Estimates from a network trained on simulations for possibly hypothetical materials (not simulated directly)

With ML-r2SCAN, we obtain for As2Pb4O9 [No. 71] an electronic permittivity of 4.8.